Predictions of a model fitted to DFT for possibly hypothetical materials (not first-principles results).

Calculations on Zn₂TiCd in P4/mmm with ML-DFT (r2SCAN) yield an Im ε<sub>inter</sub> at ħω = 0.5 eV of 42.

With ML-DFT (r2SCAN), we obtain for ordered Ba<sub>0.25</sub>Sr<sub>0.75</sub>SnTe<sub>3</sub> in P-1 a P-wave velocity V<sub>P</sub> of 2.7 km/s.